amorphous Si48Fe29Ca15B8 oxide
functional: ML-r²SCAN+rVV10
remark: a learned potential made the glass
Young's modulus (Y): 64 GPa

glassy GePTe (atomic ratio Ge:P:Te = 52:10:38)
functional: ML-r²SCAN+rVV10
remark: a learned potential made the glass
Young's modulus (Y): 36.4 GPa

glassy Al–Si–Sc–O–N (22.9 at.% Al, 12.5 at.% Si, 7.8 at.% Sc, 28.4 at.% O and 28.4 at.% N)
functional: ML-r²SCAN+rVV10
remark: a learned potential made the glass
Young's modulus (Y): 174 GPa

glassy AgTe (atomic ratio Ag:Te = 21:79)
functional: ML-r²SCAN+rVV10
remark: a learned potential made the glass
Young's modulus (Y): 28.5 GPa

amorphous As58Mg42 oxide
functional: ML-r²SCAN+rVV10
remark: a learned potential made the glass
Young's modulus (Y): 75 GPa

amorphous Fe68Ni15P7Sc10
functional: ML-r2SCAN
remark: a learned potential made the glass; the modulus is about 15% above a fully relaxed glass's
Young's modulus (Y): 125 GPa

a-CoYLaSi (atomic ratio Co:Y:La:Si = 38:30:26:6)
functional: ML-r2SCAN
remark: a learned potential made the glass; the modulus is about 15% above a fully relaxed glass's
Young's modulus (Y): 42.8 GPa

glassy Sn–Zn–Ga–O (23.6 at.% Sn, 8.1 at.% Zn, 5.2 at.% Ga and 63.1 at.% O)
functional: ML-r²SCAN+rVV10
remark: a learned potential made the glass
Young's modulus (Y): 123 GPa